Machine-learned estimates follow: all values approximate what the named method would give, and none is a calculation or measurement. Some random noise has been added.

For the interfacial work of separation for ZrO2(001) (baddeleyite structure) coated with Ni(111), with an amount of C equivalent to 0.53 ML at the boundary (remark: not checked against measurements), the ML-r2SCAN value is 0.6 J/m².
With the ML-r2SCAN+rVV10 functional, the work of adhesion (energy per area to part the interface into relaxed surfaces, leaving the impurity where the energy is lower) for the Cu(111)/Zr-ended ZrB2(0001) (aluminium diboride structure) boundary decorated with F at an areal density of 9.9 nm^-2 (remark: this method has passed no lab check, and failed one on pairs that react) works out to about 0.40 J/m².
For Si (Fd-3m) containing interstitial Mo attached to the Al3V complex, the neutral-interstitial binding energy at the ML-HSE06 level of theory is about 2.4 eV.
ML-r2SCAN+rVV10 puts the relaxed separation work (lower of the values for leaving the impurity on the film or on the substrate) for the TiN(001)/CuAl2-type Ni2B(101) interface after the addition of 1/2 ML of Cl (remark: this method has passed no lab check, and failed one on pairs that react) at 1.76 J/m².
ML-r2SCAN+rVV10 | V(110)/orthorhombic perovskite-type LaInO3(100) with an amount of Cl equivalent to 0.56 ML between film and substrate (remark: this method failed a lab check: a work of adhesion's change between two substrates) | relaxed interfacial work of separation | 0.8 J/m2
Density functional theory with ML-r2SCAN puts the solute segregation energy (energy with the dopant at its preferred interface site less that with it in the semiconductor) for B at an interstitial site at the VGe2/SiGe(110) interface (remark: an idealized interface) at -3.02 eV.
Next is interstitial Mn at the Cd/Si(110) interface (remark: an idealized interface), where ML-r2SCAN puts the segregation energy per dopant atom at -0.7 eV.
Property: pair binding energy (energy of the isolated neutral defects minus that of the neutral pair); system: an interstitial Na atom next to one Li atom in an interstitial position in ZnTe (F-43m); ML-HSE06 value: about 0.91 eV.
For the neutral-pair binding energy for the 1NN complex of the Sb-on-S substitution with Ta substituting for W in WS2 (P63/mmc), the ML-HSE06 value is 0.1 eV.
For the binding energy (neutral pair relative to its separate neutral parts, positive if bound) of Br on the O sublattice directly beside the Co-on-Hf substitution in monoclinic HfO2, ML-HSE06 yields 6.0 eV.
Turning to interstitial N placed at the Sc5Si3-on-SiGe(001) interface (remark: an idealized interface), the ML-r2SCAN segregation energy (minimum dopant energy over interface sites minus its energy within the semiconductor) amounts to -2.1 eV.
The table lists the ML-HSE06 pairing energy (isolated neutral defects minus neutral pair, positive if bound) for interstitial N and the S-on-Se substitution in adjacent positions in the bulk 2H-WSe2 lattice as 0.59 eV.
What does ML-HSE06 give for the binding energy (drop in energy from two distant neutral defects to one neutral pair) of the Ru interstitial and Co on the Si sublattice on neighbouring sites in ZrSiO4? about 5.4 eV.
The ML-r2SCAN relaxed film-substrate work of separation for a layer of Pt(111) on a substrate of O-ended delafossite-type PtCoO2(0001) with 10.4 B atoms per square nanometre sandwiched between them (remark: not checked against measurements) is 3.9 J/m2.
At the ML-HSE06 level, the binding energy (neutral pair relative to its separate neutral parts, positive if bound) for an extra Zn atom between lattice sites next to the Ca_N substitutional defect in Si2N2O (Cmc21) is about 3.4 eV.
We consider Sb(0001) in contact with wurtzite-type GaN(11-20) across an interface containing S at an areal density of 7.0 nm^-2 (remark: this method failed its lab check), for which the ML-r2SCAN+rVV10 relaxed separation work is about 0.5 J/m².
ML-r2SCAN | Ag(111) deposited over 9.3e14 atoms/cm² of C on Al-ended 211 MAX-type Ti2AlC(0001) (remark: not checked against measurements) | relaxed work of separation (impurity left on the energetically preferred surface) | 0.7 J/m2
ML-HSE06 pair binding energy (neutral charge states, negative if unbound) for a vacancy left by a missing N atom and a single P atom replacing Al in adjacent positions in the AlN (P63mc) lattice: 1.40 eV.
